Surrogate-model predictions

{"compound": "monoclinic ZrO2", "system": "substitutional barium on the zirconium sublattice next to a W_Zr substitution", "method": "ML-estimated HSE06", "remark": "shallow levels aren't counted", "transition level above valence band (-1/-2) [eV]": 3.99}
{"compound": "Cu2O", "space_group": "Pn-3m", "system": "Mg on Cu's site next to interstitial vanadium (V, which isn't a vacancy)", "method": "surrogate hybrid DFT (HSE06)", "remark": "shallow levels aren't counted", "(2+/+) CTL above the VBM [eV]": 0.48}
{"compound": "4H-SiC", "system": "1NN complex of Sn substituting for Si with Mo on the Si sublattice", "method": "ML-predicted HSE06", "remark": "shallow levels aren't counted", "position of the 0/-1 level above the VBM [eV]": 2.73}
{"compound": "cubic Y2O3", "space_group": "Ia-3", "system": "substitutional aluminum on the yttrium sublattice next to a carbon atom occupying an oxygen site", "method": "surrogate HSE06", "remark": "shallow levels aren't counted", "transition level above valence band (+6/+4) [eV]": 2.05}
{"compound": "wurtzite GaN", "space_group": "P63mc", "system": "Te on N's site next to Zn on Ga's site", "method": "ML-HSE06", "remark": "shallow levels aren't counted", "+1/0 thermodynamic level (from VBM) [eV]": 0.87}
{"compound": "zircon, ZrSiO4", "system": "interstitial Mn with P occupying one Si site as its nearest neighbour", "method": "estimated HSE06", "remark": "shallow levels aren't counted", "E(0/-1) − E_VBM [eV]": 5.41}
{"compound": "α-quartz SiO2", "system": "nearest-neighbor pair of an extra, interstitial lithium atom and copper in place of one silicon atom", "method": "ML-HSE06", "remark": "shallow levels aren't counted", "transition level above valence band (-1/-2) [eV]": 4.39}
{"compound": "orthorhombic Si2N2O", "system": "Sr_Si-Cu_i pair", "method": "estimated HSE06", "remark": "shallow levels aren't counted", "location of ε(+2/+1) above the valence band edge [eV]": 0.08}
{"compound": "hafnon (HfSiO4)", "system": "Si occupying one Hf site adjacent to the Al-on-Hf substitution", "method": "ML-predicted HSE06", "remark": "shallow levels aren't counted", "transition level above valence band (0/-1) [eV]": 1.13}
{"compound": "bixbyite In2O3", "system": "Hf at a site normally held by In adjacent to a single Ca atom replacing In", "method": "ML-estimated HSE06", "remark": "shallow levels aren't counted", "transition level above valence band (+1/0) [eV]": 0.32}
{"compound": "zinc-blende ZnSe", "space_group": "F-43m", "system": "Al_Zn-Nb_Zn complex", "method": "ML-HSE06", "remark": "shallow levels aren't counted", "location of ε(+2/+1) above the valence band edge [eV]": 1.57}
{"compound": "α-Al2O3", "space_group": "R-3c", "system": "complex of Mg on the Al site and Te on the O site", "method": "surrogate HSE06", "remark": "shallow levels aren't counted", "transition level above valence band (+3/+2) [eV]": 1.24}
{"compound": "rutile GeO2", "space_group": "P42/mnm", "system": "1NN complex of C on the O sublattice with Ga on the Ge sublattice", "method": "estimated HSE06", "remark": "shallow levels aren't counted", "thermodynamic charge transition level (-2/-3) from the valence band [eV]": 3.63}
{"compound": "c-Si", "system": "La substituting for Si and an extra Mn atom between lattice sites side by side", "method": "ML-predicted HSE06", "remark": "shallow levels aren't counted", "ε(+1/0) − E_V [eV]": 0.79}
{"compound": "wurtzite AlN", "system": "Cd_Al-Na_Al complex", "method": "ML-estimated HSE06", "remark": "shallow levels aren't counted", "transition level for 0/-1 relative to the VBM [eV]": 1.04}
{"compound": "monoclinic HfO2", "system": "Fe substituting for Hf as a nearest neighbour of Si substituting for Hf", "method": "estimated HSE06", "remark": "shallow levels aren't counted", "ε(+3/+2) − E_V [eV]": 0.07}
{"compound": "diamond", "system": "Sn_C-N_i complex", "method": "ML-estimated HSE06", "remark": "shallow levels aren't counted", "position of the 0/-1 level above the VBM [eV]": 3.13}
{"compound": "rock-salt MgO", "system": "Se on O's site next to interstitial Be", "method": "estimated HSE06", "remark": "shallow levels aren't counted", "energy of the +3/+2 transition above the valence band top [eV]": 0.24}
{"compound": "β-Ga2O3", "system": "first-neighbour pair formed by a single O atom replacing Ga and a single Be atom replacing Ga", "method": "ML-predicted HSE06", "remark": "shallow levels aren't counted", "transition level above valence band (+2/+1) [eV]": 0.7}
{"compound": "β-Si3N4", "system": "single Ba atom replacing Si immediately neighbouring Be substituting for Si", "method": "surrogate HSE06", "remark": "shallow levels aren't counted", "+2/+1 charge-state transition energy above the VBM [eV]": 0.01}
{"compound": "HfZrO4", "space_group": "Pc", "system": "empty O lattice site and an extra Hf atom between lattice sites on neighbouring sites, an ordered alloy", "method": "ML-HSE06", "remark": "shallow levels aren't counted", "transition level for +2/+1 relative to the VBM [eV]": 4.33}
{"compound": "cubic AlAs", "system": "complex of Ti replacing an Al atom and a vacant As site", "method": "estimated HSE06", "remark": "shallow levels aren't counted", "transition level for +2/+1 relative to the VBM [eV]": 0.54}
{"compound": "α-BeO", "system": "Zr at a Be site beside substitutional C on the O sublattice", "method": "surrogate HSE06", "remark": "shallow levels aren't counted", "ε(-1/-2) referenced to the valence band edge [eV]": 7.9}
{"compound": "zinc-blende GaAs", "system": "nearest-neighbor pair of Te in place of one As atom and Si on the Ga site", "method": "ML-HSE06", "remark": "shallow levels aren't counted", "+2/0 ionization level above the VBM [eV]": 1.22}
{"compound": "zinc-blende BAs", "system": "nearest-neighbor pair of fluorine on the arsenic site and fluorine on the arsenic site", "method": "ML-predicted HSE06", "remark": "shallow levels aren't counted", "(+2/+1) level measured from the valence band maximum [eV]": 0.6}
{"compound": "tetragonal SrTiO3", "system": "Zn on the Sr site paired with interstitial H", "method": "ML-HSE06", "remark": "shallow levels aren't counted", "location of ε(+2/+1) above the valence band edge [eV]": 0.36}
{"compound": "bulk 2H-WS2", "system": "interstitial Cu atom and the W vacancy side by side", "method": "ML-predicted HSE06", "remark": "shallow levels aren't counted", "transition level above valence band (-1/-2) [eV]": 0.92}
{"compound": "zinc-blende SiGe", "system": "Fe atom at an interstitial site beside O at a Ge site, an ordered alloy", "method": "surrogate HSE06", "remark": "shallow levels aren't counted", "thermodynamic 0/-1 level above the valence band [eV]": 0.83}
{"compound": "cubic GaP", "system": "Hf_Ga substitution next to tungsten replacing a gallium atom", "method": "ML-HSE06", "remark": "shallow levels aren't counted", "transition level above valence band (+3/+2) [eV]": 0.15}
{"compound": "rhombohedral LaAlO3", "system": "Ca on La's site next to Y on La's site", "method": "ML-predicted HSE06", "remark": "shallow levels aren't counted", "ε(0/-1) referenced to the valence band edge [eV]": 0.32}
{"compound": "BN", "space_group": "F-43m", "system": "nearest-neighbour configuration of an extra H atom between lattice sites and interstitial Be", "method": "ML-predicted HSE06", "remark": "shallow levels aren't counted", "(+3/+1) level measured from the valence band maximum [eV]": 1.68}
{"compound": "cassiterite (SnO2)", "system": "Sb on Sn's site next to interstitial Ni", "method": "ML-predicted HSE06", "remark": "shallow levels aren't counted", "transition level above valence band (+2/+1) [eV]": 2.02}